Estimates from a network trained on simulations (not calculations)

- YRh2Al2C (I4/mmm): ML-DFT-r2SCAN bulk resistivity at room temperature 24.0 μΩ·cm